Estimates from a network trained on simulations for materials that may not exist

Ge₄As₂Te₇ (0001)/BaMg₂Sb₂ (0001) heterojunction by ML-r2SCAN+rVV10 with HSE06 band edges => valence band offset of the film with respect to the substrate -0.13 eV
P-3m1 SrZn2As2(0001) on R-3m RbYS2(0001) by ML-r2SCAN+rVV10 with HSE06 band edges => valence band offset of the film with respect to the substrate -0.68 eV
F-43m GaP(110) on Pbam Bi2Al4O9(010) by ML-r2SCAN+rVV10 with HSE06 band edges => valence band offset of the film with respect to the substrate 2.17 eV
P4/nmm LaOCl(001) on F-43m TiPtSn(100) by ML-r2SCAN+rVV10 with HSE06 band edges => valence band offset of the film with respect to the substrate -3.62 eV
F-43m NbFeSb(110) on P2/c InNbO4(110), fit 2 by ML-r2SCAN+rVV10 with HSE06 band edges => valence band offset of the film with respect to the substrate 3.30 eV
Fm-3m PbF2(111) on P63/mmc MoSe2(0001) by ML-r2SCAN+rVV10 with HSE06 band edges => valence band offset of the film with respect to the substrate -2.06 eV
cubic GaN (110)/BaSnO₃ (110) heterojunction, lattice match 2 by ML-r2SCAN+rVV10 with HSE06 band edges => valence band offset of the film with respect to the substrate 1.65 eV
NaCl (100)/CoF₂ (100) heterojunction by ML-r2SCAN+rVV10 with HSE06 band edges => valence band offset of the film with respect to the substrate -0.41 eV
SrBi₂O₄ (100)/SrMg₂As₂ (0001) heterojunction by ML-r2SCAN+rVV10 with HSE06 band edges => valence band offset of the film with respect to the substrate -2.31 eV
BP (100)/AgI (100) heterojunction by ML-r2SCAN+rVV10 with HSE06 band edges => valence band offset of the film with respect to the substrate 0.35 eV
I4/mmm Sr4P2O(001) on Pna21 MgSiN2(010) by ML-r2SCAN+rVV10 with HSE06 band edges => valence band offset of the film with respect to the substrate 1.88 eV
B₆P (011̄2)/Ge (110) heterojunction by ML-r2SCAN+rVV10 with HSE06 band edges => valence band offset of the film with respect to the substrate -1.89 eV
BAs (100)/ScNbO₄ (111̄) heterojunction by ML-r2SCAN+rVV10 with HSE06 band edges => valence band offset of the film with respect to the substrate 4.38 eV
HfSe₂ (0001)/K₂SnCl₆ (100) heterojunction by ML-r2SCAN+rVV10 with HSE06 band edges => valence band offset of the film with respect to the substrate 1.11 eV
KPrTe₂ (101̄4)/GaAs (110) heterojunction by ML-r2SCAN+rVV10 with HSE06 band edges (remark: 4f levels left out) => valence band offset of the film with respect to the substrate -0.19 eV
R-3m BaNiF6(11-20) on P63mc GaN(10-10) by ML-r2SCAN+rVV10 with HSE06 band edges => valence band offset of the film with respect to the substrate -2.74 eV
PbI₂ (0001) [4H polytype]/BaTe₃ (001) heterojunction by ML-r2SCAN+rVV10 with HSE06 band edges => valence band offset of the film with respect to the substrate -0.30 eV
Cu₂HgSiSe₄ (110)/TiO₂ (112) [I4₁/amd] heterojunction by ML-r2SCAN+rVV10 with HSE06 band edges => valence band offset of the film with respect to the substrate 2.90 eV
BaSnO₃ (100)/Ba₂ZnN₂ (001) heterojunction by ML-r2SCAN+rVV10 with HSE06 band edges => valence band offset of the film with respect to the substrate -2.06 eV
SrF₂ (111)/Ge₂Sb₂Te₅ (0001) heterojunction by ML-r2SCAN+rVV10 with HSE06 band edges => valence band offset of the film with respect to the substrate -4.77 eV
InF₃ (011̄2)/CdCN₂ (112̄0) heterojunction by ML-r2SCAN+rVV10 with HSE06 band edges => valence band offset of the film with respect to the substrate -4.49 eV
BaSiF₆ (112̄0)/cubic CsPbBr₃ (100) heterojunction by ML-r2SCAN+rVV10 with HSE06 band edges => valence band offset of the film with respect to the substrate -5.23 eV
MgI₂ (0001)/KPrS₂ (101̄4) heterojunction by ML-r2SCAN+rVV10 with HSE06 band edges (remark: 4f levels left out) => valence band offset of the film with respect to the substrate -1.43 eV
SiS₂ (010)/Ba₂ZnS₃ (001) [C2/c] heterojunction by ML-r2SCAN+rVV10 with HSE06 band edges => valence band offset of the film with respect to the substrate -1.64 eV